Estimates from a network trained on simulations:

hexagonal MoTe2(0001)/cubic BaSnO3(100) | ML-r2SCAN+rVV10 (remark: this method failed a lab check) | interface separation energy 0.5 J/m^2
orthorhombic In2SnO5 in No. 63, Fe-for-Sn substitution | ML-HSE (remark: further charges may be stable) | trap level E_t − E_v (+1/0) 0.6 eV
monoclinic La2YScS6(001) surface in No. 14 | ML-r2SCAN+rVV10 | E_surf 0.9 J/m^2
interface of LaxBi1−xScO3 (x = 0.5) with KxNa1−xSbO3 (x = 0.5), coherently strained to (001)-oriented La0.5Bi0.5ScO3 | an ML model of a dielectric-dependent hybrid with spin–orbit coupling (remark: this method failed a lab check) | valence band offset ΔE_v (positive if lower in K0.5Na0.5SbO3) 1.3 eV
rhombohedral CoPaF6 in No. 148, neutral missing F atom, F-rich | ML-r2SCAN+U | E_form 6.0 eV
monoclinic CoAl2Se4 in No. 12 | ML-r²SCAN | shear elastic modulus 30 GPa
amorphous SiO2/HfO2 with an oxide layer of 75% Cs and 25% Ce | ML-r²SCAN (remark: a learned potential made the glass; this method failed a lab check; the HfO2 is largely crystalline) | gate threshold voltage shift -1.64 V
a-SiO2/a-HfO2 heterostructure with a ternary oxide interlayer of 50 cation% Ti and 50 cation% Yb | ML-r²SCAN (remark: a learned potential made the glass; this method failed a lab check; the HfO2 is largely crystalline) | gate threshold voltage shift -0.08 V